Rough figures, taken from calculations and perturbed at random.

With exchange and correlation described by approximate HSE06, the transition level above valence band (+1/0) for the (Cl_S–V_S) defect complex in zinc-blende ZnS (F-43m, No. 216) (remark: the host may rearrange around Cl_S–v_S(0)) is about 3.0 eV.
Here the solute-vacancy binding energy (positive if they attract) for diffusion of the Ga_Ti-V_Ti complex in hcp Ti (P6_3/mmc, No. 194) is given by approximate r2SCAN as about 0.12 eV.
The short answer is that the approximate HSE06 migration barrier (within the (0 0 1) plane) for F migration by the interstitial mechanism in SiC (P63mc, 4H, charge -1) is about 2.93 eV.
Next is vacancy-mediated vanadium diffusion on the Ta sublattice in bcc Ta (Im-3m, No. 229), where approximate r2SCAN puts the vacancy formation energy at about 3.07 eV.
Density functional theory with approximate HSE06 puts the energy relative to the main interface site (in place of Ga, in the third atomic layer of GaN) for Sn in place of Al or Ga at the interface of Al0.25Ga0.75N on GaN(0001) (2.85×10¹⁴ per cm²) at -0.01 eV.
With the approximate r2SCAN functional, the migration barrier (in all three dimensions) for diffusion of the Sc_Zn-V_Zn complex in zinc-blende ZnSe (F-43m, No. 216, singly negative) works out to 1.08 eV.
This section concerns the Ni (001)–Ti-terminated PbTiO3 (100) interface, whose electron barrier in approximate r2SCAN+rVV10 with HSE06 band edges is 0.54 eV.
With the approximate HSE06 functional, the migration barrier (in all three dimensions) for diffusion of the Sn_Si-V_Si complex in diamond-cubic Si (Fd-3m, No. 227, net charge 0) (remark: In r2SCAN, at the lowest form, the triplet lies only +0.04 eV from the closed shell before it relaxes, and it has a path only in the smaller cell) works out to about 1.64 eV.
